Estimated by a model fitted to DFT

Q: What does ML-predicted r2SCAN+rVV10 give for a film of HoMg (110) (Pm3̄m) on Fe₃Al₂Si₄ (021) (Cmcm)?
A: The work of separation W_sep is 2.93 J/m2.

Task: estimate the ML-predicted r2SCAN+rVV10 result for P-3m1 Co2AlSi2(0001) on F-43m BeTe(111)A (remark: this method failed a lab check: work of separation).
Answer: work of separation W_sep 1.16 J/m2

Q: What does ML-predicted r2SCAN+rVV10 give for Zn(0001) on MgB2(10−11) (aluminium diboride structure) (remark: this method has passed no lab check, and failed one on pairs that react)?
A: The work of separation W_sep is 1.66 J/m2.

Q: What does ML-predicted r2SCAN+rVV10 give for a film of MoP (101̄0) (P6̄m2) on Xe (100) (Fm3̄m) (remark: this method failed a lab check: work of separation)?
A: The work of separation W_sep is 0.19 J/m2.